Output of a DFT surrogate for known or invented materials:

With ML-r²SCAN shifted to the HSE06 gap + spin-orbit coupling, we obtain for KLiBi2W4O16 (C2/c) a long-wavelength birefringence of 0.08.

With ML-r²SCAN+rVV10 with HSE06 band edges, we obtain for Ar(110) (Fm-3m) deposited on SrCeN2(10-14) (R-3m) a barrier height for electrons going from SrCeN2 to Ar of 0.8 eV.

With ML-DFT-r2SCAN, we obtain for Rh5AsTe8 (C2/m) a cohesive energy of 3.8 eV per atom.

Calculations on a Ru(0001) coating on HfC(110) with ML-r²SCAN+rVV10 (remark: this method failed a lab check) yield a wetting angle of 57 degrees.